Estimates, from a fitted model

Each compound, then its ML-estimated formation enthalpy [eV/atom]
Y4Nb2Fe4O17 = -2.9
RhOF = -1.3
Ni<sub>3</sub>O = -0.45
Y3Br11Cl2 = -1.8
CeIn<sub>0.24</sub>Ni<sub>4.76</sub> = -0.31
MgSn<sub>2</sub> = -0.14
LiH<sub>2</sub>IS = -0.69
Cs<sub>6</sub>NaBiMo<sub>5</sub>S<sub>20</sub> = -0.9